{"formula": "I4/m Nb5Te4(100) on P-3m1 PtTe2(0001)", "xc": "ML-r2SCAN+rVV10", "remark": "this method failed a lab check", "interface separation energy [J m⁻²]": 0.26}
{"formula": "P-62m Pt2Ge(10-10) on I4/m Ba2CaWO6(112), fit 3", "xc": "ML-r2SCAN+rVV10", "remark": "this method failed a lab check", "interface separation energy [J m⁻²]": 1.37}